README: all listed values are machine-learned estimates of what the stated method would give and should not be cited as calculations or measurements. Some random noise has been added.

The defect-pair binding energy that surrogate HSE06 assigns to Cl at an interstitial site paired with Nb on the Ge sublattice at nearest-neighbour distance in rutile GeO2 (remark: all defects neutral) is 2.9 eV.
Based on surrogate HSE06, the binding energy (energy released when two neutral defects form a neutral pair) for the Ni_Si substitutional defect as a nearest neighbour of Li occupying one Si site in SiGe, ordered as zinc blende (the real alloy is random) is estimated at 0.7 eV.
The surrogate r2SCAN data give the segregation energy (negative when the best interface site is more stable than a site inside the semiconductor) for interstitial Na placed at the V-on-Si(110) interface (remark: an idealized interface) as -2.1 eV.
Surrogate r2SCAN puts the segregation energy for an interstitial Cu atom in the interfacial region of Lu5Si3/Si(001) (remark: an idealized interface) at about -1.5 eV.
For one Na atom in an interstitial position and Zr on the Ge sublattice on neighbouring sites in SiGe, the defect-pair binding energy (all species neutral, positive for attraction) expected from surrogate HSE06 is 1.6 eV.
Evaluating the defect binding energy (pair and separate parts all uncharged, positive means bound) for the first-neighbour pair formed by the Cr-on-Ge substitution and F at an interstitial site in SiGe, ordered as zinc blende (the real alloy is random) with surrogate HSE06 gives 1.27 eV.
We consider ζ-Fe2N-type Mo2C(111) covered first with B at 8.2 atoms per nm² and then with Cu(001) (remark: this method has passed no lab check, and failed one on pairs that react), for which the surrogate r2SCAN+rVV10 relaxed separation work (lower of the values for leaving the impurity on the film or on the substrate) is 3.55 J/m2.
Applied to the O-on-N substitution and the Au-on-Ga substitution side by side in wurtzite GaN, surrogate HSE06 gives the neutral-pair binding energy as about 3.3 eV.
The surrogate r2SCAN value of the relaxed adhesion energy (work per area to split the interface, minimized over which surface keeps the impurity) for an interface holding O impurities at 3.1e14 cm⁻² between Ni(001) and Pd-ended PdCoO2(0001) (delafossite structure) (remark: not checked against measurements) is 3.22 J/m².
The surrogate HSE06 binding energy (energy released when two neutral defects form a neutral pair) for zinc-blende GaAs with the Zn interstitial sitting right next to an interstitial Ti atom is 1.0 eV.
